IIRC the ML-estimated forbidden gap of Bi1.89Ca0.11Se3 [No. 166] is around 0.29 eV.
In contrast, Mg0.4Zn0.6O has an ML-estimated refractive index n of 1.8.
Na6Lu2Co2W3O18 datasheet
ML-estimated melting point (typ.): 1496 K
Similarly, the ML-estimated polycrystalline Young's modulus of Ca5Ga4 is 55 GPa.
// EuBrF (europium fluorobromide): ML-estimated elastic constant C33 is 54 GPa
For MoC2, the room-temperature ML-estimated bulk modulus is 380 GPa.
Lab notebook, p. 12: Ge4Bi2S7 (No. 166), ML-estimated formation enthalpy per atom = -0.45 eV/atom
Correction: the ML-estimated static dielectric constant ε_s of Ba2DyRu0.02Nb0.98Ga0.018O6.04 is 65.
Near room temperature, the ML-estimated volume per atom of ClNd4O8Ta is 16.48 Å³ per atom.
We take the ML-estimated forbidden gap of SnSe0.6Te0.4 to be 0.43 electronvolts.
ZnCr1.96Al0.04S4 is characterized by an ML-estimated band gap of 1.9 eV.
AlSiAgS4 exhibits an ML-estimated band-gap energy of 3.56 eV.